| compound | space group | case | functional | change in net magnetic moment per vacancy [Bohr magnetons] |
|---|---|---|---|---|
| hexagonal calcium zinc oxysulfide | P6₃mc | neutral oxygen monovacancy | ML-DFT-r2SCAN | 0.00 |
| monoclinic B4 Cu6 Se20 Sn3 Zn5 | P2₁/c | neutral selenium monovacancy | ML-DFT-r2SCAN | 0.00 |